Rough figures, taken from calculations and perturbed at random

BeO in P63mc, interstitial Cr, q = +3, wurtzite, unpaired electrons: 3 | approximate r2SCAN | hopping barrier for long-range diffusion (within the (0 0 1) plane) 2.2 eV